Neural-network predictions for real and hypothetical materials (not simulated directly):

1. Y₂Pd₂Ga (Immm, orthorhombic): ML-r2SCAN shear modulus 32.7 GPa
2. Sr₂TeF₂ (P3̄m1, trigonal): ML-r2SCAN effective mass of holes 1.02 m_e